# Surrogate-model predictions for possibly hypothetical materials

At the ML-r²SCAN with HSE06 band edges level, an O vacancy in In6 O17 Pd4 (P2/c) (in the growth that favours it most) (remark: further charges may be stable) shows a formation energy (E_F = E_g/2) of 1.11 eV. According to an ML model of the study of a defect (r²SCAN, against HSE06's band edges), interstitial Ga in AgCu2TaSe4 (P-42m) (remark: further charges may be stable) has a defect formation energy (DFE) with E_F at the center of the band gap, under defect-favoring growth conditions of 3.18 eV. At the ML-r²SCAN with HSE06 band edges level, a Sm vacancy in orthorhombic SmInO3 (in the growth that favours it most) (remark: further charges may be stable) shows a formation energy (E_F = E_g/2) of 2.55 eV. According to ML-r²SCAN with HSE06 band edges, Ba on Hf's site in Ba2HfO4 (I4/mmm) (in the growth that favours it most) (remark: further charges may be stable) has a formation energy (E_F = E_g/2) of 3.29 eV.